However they are worded, all statements below give machine-learned estimates of the named method's results, not calculations or measurements. Some random noise has been added.

Here the interface segregation energy for the P-on-Ge substitution at the interface between LaRh3 (relaxed from COD 1539391) and Ge(001) (remark: an idealized interface) is given by ML-estimated r2SCAN as -1.58 eV.
[ML-estimated r2SCAN] The best-site segregation energy for the Al-on-Si substitution at the Rh2Si (Co2Si type)/Si(110) interface (remark: an idealized interface) is -2.1 eV.
The ML-estimated r2SCAN number for the interface segregation energy of Be substituting for Si at the interface of Si(001) with an overlayer of Pb (remark: an idealized interface) is -1.5 eV.
We report the ML-estimated r2SCAN dopant segregation energy (best interface site relative to the semiconductor interior, negative if the interface is preferred) for an interstitial C atom in the interfacial region of K/Si(111) (remark: an idealized interface) as -1.6 eV.
For one B atom in place of a host Ge atom at the junction of TaMoN and Ge(001) (remark: an idealized interface), the segregation energy (final minus initial energy as the dopant leaves the semiconductor interior for the best interface site) at the ML-estimated r2SCAN level of theory is 0.1 eV.
ML-estimated r2SCAN puts the interfacial segregation energy (energy at the preferred interface site, taking the semiconductor interior as zero) for the CoSi/SiGe(110) heterointerface hosting the F_i defect (remark: an idealized interface) at -1.28 eV.
According to ML-estimated r2SCAN, the segregation energy (best interface site versus semiconductor bulk, negative values favour pile-up) for Ga on a host lattice site at the junction of amorphous Tb2O3 and Si(001) (remark: an idealized interface; a learned potential made the glass) equals -0.17 eV.
Question: For the Nb3Ge/Si(111) heterointerface hosting Bi substituting for Si (remark: an idealized interface), what is the dopant segregation energy in ML-estimated r2SCAN? Answer: about -1.1 eV.
